Estimated by a model fitted to DFT

HfO2 in Pca21, Se on O's site next to a vacancy of O | ML-estimated HSE06 hybrid DFT | pair binding energy (energy released on pairing) for Se_O⁻² + V_O⁻² → (Se_O-V_O)⁻⁴: 0.98 eV